Rough figures, taken from calculations and perturbed at random

formula & space group & case & theory & remark & result \\
\hline
cubic boron arsenide & #216 & beryllium–vacancy complex (Be$_{B}$–V$_{B}$) & approximate HSE06 & - & E(2-/3-) - E$_{VBM}$ 1.34 eV \\
alpha-quartz silica & #154 & magnesium–lithium complex (Mg$_{Si}$–Li$_{i}$) & approximate HSE06 & - & E(+/0) - E$_{VBM}$ 0.96 eV \\
HfO2 & Pca21 & Ta on Hf's site next to interstitial H & approximate HSE06 & - & E(0/-) - E$_{VBM}$ 5.03 eV \\
zinc-blende GaAs & F-43m & Si on Ga's site next to Si on Ga's site & approximate HSE06 & at or just beyond a band edge in HSE06 & E(2+/+) - E$_{VBM}$ 1.23 eV \\
cubic diamond (carbon) & - & substitutional beryllium dopant (Be$_{C}$) & approximate HSE06 & - & E(-/2-) - E$_{VBM}$ 2.64 eV \\
HZO & #7 & tungsten–yttrium complex (W$_{Hf}$–Y$_{Hf}$), alloy with ordered site occupancy & approximate HSE06 & - & E(-/2-) - E$_{VBM}$ 4.69 eV \\
hafnium silicate & #141 & fluorine–nitrogen complex (F$_{O}$–N$_{O}$) & approximate HSE06 & the host may rearrange around F_O–N_O(-2) & E(0/2-) - E$_{VBM}$ 5.62 eV \\
m-zirconium dioxide & - & strontium–tantalum complex (Sr$_{Zr}$–Ta$_{Zr}$) & approximate HSE06 & the host may rearrange around Sr_Zr–Ta_Zr(+1) & E(+/-) - E$_{VBM}$ 0.93 eV \\